Properties predicted by machine learning for materials that may not exist

K14ZrTiTl7Ga7S32 [Pmm2] was studied in ML-r2SCAN+rVV10 shifted to the HSE06 gap, where its α<sub>dir</sub>(589 nm) equals 0 per μm.
fluorite plutonium(IV) oxide was studied in ML-r2SCAN shifted to the HSE06 gap, where its α<sub>dir</sub>(589 nm) equals 0 per μm.
Within ML-r2SCAN shifted to the HSE06 gap, K3AsS4 [I-43m] is found to have an α<sub>dir</sub>(589 nm) of 0 per μm.
RbLiTcBr6 [P-31c] was studied in ML-r2SCAN+rVV10 shifted to the HSE06 gap, where its α<sub>dir</sub>(589 nm) equals 0 per μm.
Na<sub>3</sub>NbS<sub>4</sub> [#217] was studied in ML-r2SCAN shifted to the HSE06 gap, where its α<sub>dir</sub>(589 nm) equals 0 per μm.
Within ML-r2SCAN shifted to the HSE06 gap, Li<sub>2</sub>PbSiSe<sub>4</sub> [#121] is found to have an α<sub>dir</sub>(589 nm) of 0 per μm.
Within ML-r2SCAN shifted to the HSE06 gap, CaMnP4O12 [C2/c] is found to have an α<sub>dir</sub>(589 nm) of 0 per μm.
PbAl<sub>2</sub>Br<sub>4</sub> [#65] was studied in ML-r2SCAN shifted to the HSE06 gap with spin–orbit coupling, where its α<sub>dir</sub>(589 nm) equals 2 per μm.